Estimated by a model fitted to DFT

Calculations on the Sn_Mo-C_i pair in 2H-MoS2 with estimated HSE06 yield a pair binding energy at total charge -1 of 1.52 eV.
Calculations on the Na_Cd-Li_i pair in zinc-blende CdTe in F-43m with ML-predicted HSE06 yield a binding energy (positive if they attract) (Na_Cd(-1) + Li_i(+1) → Na_Cd–Li_i(0)) of 0.46 eV.
Calculations on a nearest-neighbor pair of an O_i interstitial and arsenic replacing a boron atom in zinc-blende BAs with estimated HSE06 yield a binding energy (positive if they attract) (Fermi level at the valence band's top) of 0.11 eV.
With estimated HSE06, we obtain for the 1NN complex of an interstitial Li atom with a vacancy on the C sublattice in diamond (C) a Fermi-level-dependent binding energy at the valence band's top of 2.31 eV.